At the ML-r2SCAN level, tetragonal Y2ZnIn in P4/mmm, tetragonal shows a real part of the dielectric function at 633 nm of 1. According to ML-r2SCAN, GeGa3Al12 in P4/mmm has a real part of the dielectric function at 633 nm of -49. According to ML-r2SCAN, orthorhombic FeCoGe2 in Cmcm, orthorhombic has a real part of the dielectric function at 633 nm of 5. According to ML-r2SCAN, tetragonal CaPtAuMn2 in P4/nmm, tetragonal has a real part of the dielectric function at 633 nm of -4. According to ML-r2SCAN, tetragonal ScPt5Rh2 in I4/mmm, tetragonal has a real part of the dielectric function at 633 nm of -11. According to ML-r2SCAN, orthorhombic ZrTaC in Pmmn, orthorhombic has a real part of the dielectric function at 633 nm of 1. At the ML-r2SCAN level, Ba3MgLa8 in R3m shows a real part of the dielectric function at 633 nm of -12. At the ML-r2SCAN level, cubic Sc3MgRu4 in Im-3m, cubic shows a real part of the dielectric function at 633 nm of -2. According to ML-r2SCAN, Ni2GeSi in Pmc21 has a real part of the dielectric function at 633 nm of 6. At the ML-r2SCAN level, tetragonal SiPt6Au in P4/mmm, tetragonal shows a real part of the dielectric function at 633 nm of -7. According to ML-r2SCAN, rhombohedral Sc4SiIr2Al in R-3m, rhombohedral has a real part of the dielectric function at 633 nm of 3. At the ML-r2SCAN level, tetragonal Nb2Fe in I4/mmm, tetragonal shows a real part of the dielectric function at 633 nm of -3.